These calculated values have been blurred a little, so none is exact

HfO2 (Pca2_1, No. 29), F at the O position
functional: approximate HSE
E_CBM - E(+/-): 0.87 eV

α-Al2O3 (R-3c, No. 167), C at the Al position paired with Ti at the Al position
functional: approximate HSE
remark: C_Al–Ti_Al(-3) has rearranged away from the named sites; C_Al–Ti_Al(-4) has rearranged away from the named sites; the host may rearrange around C_Al–Ti_Al(-4)
E_CBM - E(3-/4-): 2.06 eV